A fitted model's guesses for materials that may not exist (not calculations).

We ran ML-r2SCAN meta-GGA on nickel containing dissolved phosphorus at 550 kelvin and found that its free energy of grain boundary segregation is -1.05 eV.

When Br in Cu at 700 K is calculated with ML-r2SCAN meta-GGA, the free energy of grain boundary segregation is -1.12 eV.

When tantalum containing dissolved nickel at 900 kelvin is calculated with ML-r2SCAN meta-GGA, the free energy of grain boundary segregation is -1.30 eV.

When aluminum containing dissolved sodium at 750 kelvin is calculated with ML-r2SCAN meta-GGA, the free energy of grain boundary segregation is -0.77 eV.

We ran ML-r2SCAN meta-GGA on Mn in Ag at 750 K and found that its free energy of grain boundary segregation is -0.01 eV.

We ran ML-r2SCAN meta-GGA on Ti in Au at 850 K and found that its free energy of grain boundary segregation is -0.12 eV.

When Hf in Cu at 850 K is calculated with ML-r2SCAN meta-GGA, the free energy of grain boundary segregation is -0.82 eV.

We ran ML-r2SCAN meta-GGA on aluminum containing dissolved magnesium at 450 kelvin and found that its free energy of grain boundary segregation is -0.34 eV.

We ran ML-r2SCAN meta-GGA on tungsten containing dissolved iron at 750 kelvin and found that its free energy of grain boundary segregation is -0.89 eV.

We ran ML-r2SCAN meta-GGA on O in W at 550 K and found that its free energy of grain boundary segregation is -3.16 eV.

When platinum containing dissolved gallium at 400 kelvin is calculated with ML-r2SCAN meta-GGA, the free energy of grain boundary segregation is -0.13 eV.

We ran ML-r2SCAN meta-GGA on tungsten containing dissolved palladium at 600 kelvin and found that its free energy of grain boundary segregation is -1.51 eV.

We ran ML-r2SCAN meta-GGA on copper containing dissolved thallium at 750 kelvin and found that its free energy of grain boundary segregation is -0.73 eV.

We ran ML-r2SCAN meta-GGA on tungsten containing dissolved osmium at 600 kelvin and found that its free energy of grain boundary segregation is -1.23 eV.

We ran ML-r2SCAN meta-GGA on nickel containing dissolved niobium at 700 kelvin and found that its free energy of grain boundary segregation is -0.61 eV.

We ran ML-r2SCAN meta-GGA on C in Ru at 600 K and found that its free energy of grain boundary segregation is -1.07 eV.

When gold containing dissolved sulfur at 800 kelvin is calculated with ML-r2SCAN meta-GGA, the free energy of grain boundary segregation is -0.65 eV.

When nickel containing dissolved potassium at 400 kelvin is calculated with ML-r2SCAN meta-GGA, the free energy of grain boundary segregation is -2.03 eV.

When aluminum containing dissolved fluorine at 500 kelvin is calculated with ML-r2SCAN meta-GGA, the free energy of grain boundary segregation is -0.77 eV.

When tantalum containing dissolved palladium at 400 kelvin is calculated with ML-r2SCAN meta-GGA, the free energy of grain boundary segregation is -0.58 eV.

We ran ML-r2SCAN meta-GGA on copper containing dissolved strontium at 850 kelvin and found that its free energy of grain boundary segregation is -1.93 eV.

We ran ML-r2SCAN meta-GGA on P in Al at 500 K and found that its free energy of grain boundary segregation is -0.60 eV.

We ran ML-r2SCAN meta-GGA on V in Ir at 550 K and found that its free energy of grain boundary segregation is -0.15 eV.

We ran ML-r2SCAN meta-GGA on nickel containing dissolved lanthanum at 700 kelvin and found that its free energy of grain boundary segregation is -2.20 eV.